Surrogate-model predictions for known or invented materials (not first-principles results):

1. monolayer SnO on Rh(111): ML-r²SCAN+rVV10 with HSE06 band edges (remark: this method failed a lab check) Schottky barrier to the conduction band 1.81 eV
2. monolayer BiOI on CoSi2(111): ML-r²SCAN+rVV10 with HSE06 band edges (remark: this method failed a lab check) Schottky barrier to the conduction band 0.06 eV
3. GaTe monolayer/Co(0001) interface: ML-r²SCAN+rVV10 with HSE06 band edges (remark: this method failed a lab check) Schottky barrier to the conduction band 0.57 eV
4. SnSe monolayer/NbN(100) interface: ML-r²SCAN+rVV10 with HSE06 band edges (remark: this method failed a lab check) Schottky barrier to the conduction band 0.33 eV
5. SnS monolayer/VSe2 interface: ML-r²SCAN+rVV10 with HSE06 band edges (remark: this method failed a lab check) Schottky barrier to the conduction band 1.78 eV
6. ZrS3 monolayer/Co(0001) interface: ML-r²SCAN+rVV10 with HSE06 band edges (remark: this method failed a lab check) Schottky barrier to the conduction band 0.16 eV
7. monolayer HfSe2 on Al(111): ML-r²SCAN+rVV10 with HSE06 band edges (remark: this method failed a lab check) Schottky barrier to the conduction band 0.21 eV
8. PtSe2 monolayer/In(001) interface: ML-r²SCAN+rVV10 with HSE06 band edges (remark: this method failed a lab check) Schottky barrier to the conduction band 0.69 eV
9. ZrSe2 monolayer/1T-TaSe2 interface: ML-r²SCAN+rVV10 with HSE06 band edges (remark: this method failed a lab check) Schottky barrier to the conduction band 0.26 eV
10. PbI2 monolayer/Ca2N interface: ML-r²SCAN+rVV10 with HSE06 band edges (remark: this method failed a lab check) Schottky barrier to the conduction band 0.85 eV
11. Bi2Te3 monolayer/Re(0001) interface: ML-r²SCAN+rVV10 with HSE06 band edges (remark: this method failed a lab check) Schottky barrier to the conduction band -0.81 eV
12. GeS monolayer/Ni(100) interface: ML-r²SCAN+rVV10 with HSE06 band edges (remark: this method failed a lab check) Schottky barrier to the conduction band 0.88 eV
13. Bi2Te3 monolayer/PdTe2 interface: ML-r²SCAN+rVV10 with HSE06 band edges (remark: this method failed a lab check) Schottky barrier to the conduction band -0.37 eV
14. HfS2 monolayer/Ru(10-11) interface: ML-r²SCAN+rVV10 with HSE06 band edges (remark: this method failed a lab check) Schottky barrier to the conduction band 0.49 eV
15. monolayer PbI2 on Ni(111): ML-r²SCAN+rVV10 with HSE06 band edges (remark: this method failed a lab check) Schottky barrier to the conduction band -0.09 eV
16. h-BN monolayer/HfSiS interface: ML-r²SCAN+rVV10 with HSE06 band edges (remark: this method failed a lab check) Schottky barrier to the conduction band 3.63 eV
17. monolayer MoTe2 on AuAl2(111): ML-r²SCAN+rVV10 with HSE06 band edges (remark: this method failed a lab check) Schottky barrier to the conduction band 0.54 eV
18. monolayer PtTe2 on Ti(10-11): ML-r²SCAN+rVV10 with HSE06 band edges (remark: this method failed a lab check) Schottky barrier to the conduction band 1.17 eV
19. monolayer PdSe2 on Ni(111): ML-r²SCAN+rVV10 with HSE06 band edges (remark: this method failed a lab check) Schottky barrier to the conduction band 1.03 eV
20. h-BN monolayer/AuAl2(111) interface: ML-r²SCAN+rVV10 with HSE06 band edges (remark: this method failed a lab check) Schottky barrier to the conduction band 2.41 eV
21. monolayer SnSe on Ir(110): ML-r²SCAN+rVV10 with HSE06 band edges (remark: this method failed a lab check) Schottky barrier to the conduction band 0.58 eV
22. MoSe2 monolayer/ZrSiS interface: ML-r²SCAN+rVV10 with HSE06 band edges (remark: this method failed a lab check) Schottky barrier to the conduction band 1.06 eV
23. Sb2Te3 monolayer/Td-WTe2 interface: ML-r²SCAN+rVV10 with HSE06 band edges (remark: this method failed a lab check) Schottky barrier to the conduction band 0.29 eV
24. monolayer antimonene on AuAl2(111): ML-r²SCAN+rVV10 with HSE06 band edges (remark: this method failed a lab check) Schottky barrier to the conduction band 0.73 eV